Near room temperature, the ML-estimated T_m of Ca2ZnTe2O7 is 1163 K.
We study Li3PrI6 [Fm-3m], whose ML-estimated melting temperature is 887 kelvins.
The ML-estimated melting point of Br0.01SnTe0.99 has a value of 1100 K.